Output of a DFT surrogate (not first-principles results).

We ran ML-r2SCAN on AuBa$_5$Mg$_6$ in #65 and found that its density of electronic states at ε$_F$ is 0.81 per eV per atom. When CaRh4Ge6 in I-42m is calculated with ML-r2SCAN, the density of electronic states at ε$_F$ is 0.195 per eV per atom. We ran ML-r2SCAN on Sn$_2$Au$_3$Sc in #65 and found that its density of electronic states at ε$_F$ is 0.375 per eV per atom. We ran ML-r2SCAN on Sc6NiZn5 in Cmmm and found that its density of electronic states at ε$_F$ is 0.673 per eV per atom. We ran ML-r2SCAN on Ba2Mn15Ga12Ag3Sn8 in C2/m and found that its density of electronic states at ε$_F$ is 0.446 per eV per atom. When GaNi$_{16}$Sr$_2$ in #160 is calculated with ML-r2SCAN, the density of electronic states at ε$_F$ is 1.01 per eV per atom. When Li$_{15}$Fe$_4$V in #123 is calculated with ML-r2SCAN, the density of electronic states at ε$_F$ is 0.430 per eV per atom. We ran ML-r2SCAN on Hf16SiSn4As3C8 in C2/m and found that its density of electronic states at ε$_F$ is 0.281 per eV per atom. We ran ML-r²SCAN+rVV10 on NpSb2 in Cmce and found that its density of electronic states at ε$_F$ is 0.287 per eV per atom. We ran ML-r2SCAN on InAu$_{10}$Ca in #47 and found that its density of electronic states at ε$_F$ is 0.333 per eV per atom. When Zn$_{11}$Na in #141 is calculated with ML-r2SCAN, the density of electronic states at ε$_F$ is 0.149 per eV per atom. When K3Nb9RbSe24Si3 in P3m1, no. 156 is calculated with ML-r2SCAN, the density of electronic states at ε$_F$ is 0.332 per eV per atom. When Ag$_8$Mg$_3$Y in #160 is calculated with ML-r2SCAN, the density of electronic states at ε$_F$ is 0.488 per eV per atom. We ran ML-r2SCAN on In$_2$AuNiLa in #129 and found that its density of electronic states at ε$_F$ is 0.647 per eV per atom. We ran ML-r2SCAN on ZnRu$_2$Zr$_3$ in #123 and found that its density of electronic states at ε$_F$ is 0.226 per eV per atom. When Ga$_3$Rh$_2$Ca in #63 is calculated with ML-r2SCAN, the density of electronic states at ε$_F$ is 0.389 per eV per atom.